Estimated by a model fitted to DFT

estimated r2SCAN+rVV10 predicts that cubic NiAl (110)/tetragonal Pb2ZrTiO6 (110) [perovskite (100)] (remark: this method failed a lab check: work of separation) has a work of separation per unit area of 1.43 J/m2.
estimated r2SCAN+rVV10 gives tetragonal Nb5Te4 (100)/trigonal La2O2S (0001) (remark: this method failed a lab check: work of separation) a work of separation per unit area of 0.24 J/m2.
estimated r2SCAN+rVV10 predicts that cubic C (111)/rhombohedral Bi2Te3 (0001) has a work of separation per unit area of 1.04 J/m2.
estimated r2SCAN+rVV10 predicts that orthorhombic PtSi (100)/tetragonal CdGeAs2 (100) (remark: this method failed a lab check: work of separation) has a work of separation per unit area of 1.85 J/m2.
estimated r2SCAN+rVV10 predicts that orthorhombic V2C (010)/α-Ta (110) has a work of separation per unit area of 5.28 J/m2.
estimated r2SCAN+rVV10 gives cubic LiCl (100)/orthorhombic perovskite NdScO3 (101) a work of separation per unit area of 0.87 J/m2.
estimated r2SCAN+rVV10 gives hexagonal Ru (10-10)/hexagonal TiB2 (10-11) a work of separation per unit area of 5.32 J/m2.
estimated r2SCAN+rVV10 gives monoclinic TiO (001)/cubic LaZn (110) a work of separation per unit area of 2.04 J/m2.
estimated r2SCAN+rVV10 gives WC-type ZrTe (11-20)/face-centered cubic Pt (111) a work of separation per unit area of 3.5 J/m2.
estimated r2SCAN+rVV10 predicts that cubic GaAs (110)/tetragonal AlGaAs2 (100) [zincblende (110)] has a work of separation per unit area of 1.87 J/m2.
estimated r2SCAN+rVV10 gives cubic YZn (100)/tetragonal SnO (001) (remark: this method failed a lab check: work of separation) a work of separation per unit area of 1.05 J/m2.
estimated r2SCAN+rVV10 gives orthorhombic NiSi (001)/AlB2-type ThNi2 (10-10) a work of separation per unit area of 4.3 J/m2.